Surrogate-model predictions

{"formula": "Cr(100) grown on AgIn5Se8(001)", "xc": "surrogate r2SCAN+rVV10", "remark": "this method failed a lab check: work of separation", "work of separation [J/m^2]": 1.93}
{"formula": "P63/mmc Ru(10-10) on P-31m BaSb2O6(10-12)", "xc": "surrogate r2SCAN+rVV10", "remark": "this method failed a lab check: work of separation", "work of separation [J/m^2]": 1.89}
{"formula": "Pnma Nb2C(100) on P-3m1 TiSe2(0001)", "xc": "surrogate r2SCAN+rVV10", "work of separation [J/m^2]": 2.19}
{"formula": "BaSi2O5(100) grown on InS(010)", "xc": "surrogate r2SCAN+rVV10", "work of separation [J/m^2]": 0.27}
{"formula": "CoSi2(110) grown on Rh2P(111)", "xc": "surrogate r2SCAN+rVV10", "work of separation [J/m^2]": 3.06}
{"formula": "Ni(111) on CaWO4(001) (scheelite structure)", "xc": "surrogate r2SCAN+rVV10", "remark": "this method failed a lab check: a work of adhesion's change between two substrates", "work of separation [J/m^2]": 0.92}
{"formula": "LiF(110) with a Ni(111) overlayer", "xc": "surrogate r2SCAN+rVV10", "remark": "this method failed a lab check: a work of adhesion's change between two substrates", "work of separation [J/m^2]": 0.65}
{"formula": "Mg(10-11) grown on Mo3Ge(100)", "xc": "surrogate r2SCAN+rVV10", "work of separation [J/m^2]": 2.5}
{"formula": "TaAs(103) grown on Ho(10-10)", "xc": "surrogate r2SCAN+rVV10", "work of separation [J/m^2]": 2.98}
{"formula": "Immm Na2PtO2(001) on F-43m HfPdSn(110)", "xc": "surrogate r2SCAN+rVV10", "work of separation [J/m^2]": 1.52}
{"formula": "Bi2Ir2O7(110) grown on Ge(110)", "xc": "surrogate r2SCAN+rVV10", "remark": "this method failed a lab check: work of separation", "work of separation [J/m^2]": 2.11}
{"formula": "Nb3Te(111) grown on IrGe4(10-10)", "xc": "surrogate r2SCAN+rVV10", "work of separation [J/m^2]": 3.46}
{"formula": "MnIr(112) grown on Y2C(0001)", "xc": "surrogate r2SCAN+rVV10", "work of separation [J/m^2]": 3.2}
{"formula": "Nb2GaC(0001) grown on ZrAl3(101)", "xc": "surrogate r2SCAN+rVV10", "work of separation [J/m^2]": 3.85}
{"formula": "NbIr3(111) grown on PtCoO2(0001)", "xc": "surrogate r2SCAN+rVV10", "work of separation [J/m^2]": 6.46}
{"formula": "Pd3B(110) grown on Mo2GaC(10-12)", "xc": "surrogate r2SCAN+rVV10", "work of separation [J/m^2]": 3.26}